# Properties predicted by machine learning for possibly hypothetical materials (not calculations)

1. amorphous Hf0.6Si0.4O1.22N0.52 on GaN: ML-r2SCAN with hybrid band edges (remark: a learned potential made the glass; this method failed a lab check) electron barrier 1.91 eV
2. Si$_{0.9}$Ti$_{0.1}$O$_{1.22}$N$_{0.52}$–GaN interface: ML-r2SCAN with hybrid band edges (remark: a learned potential made the glass; this method failed a lab check) electron barrier 2.31 eV
3. Ta$_{0.9}$B$_{0.1}$O$_{2.4}$–WS$_2$ monolayer interface: ML-r2SCAN with hybrid band edges (remark: a learned potential made the glass; this method failed a lab check) electron barrier 0.64 eV
4. La$_2$Hf$_2$O$_5$–4H-SiC interface: ML-r2SCAN with hybrid band edges (remark: a learned potential made the glass; this method failed a lab check) electron barrier 0.26 eV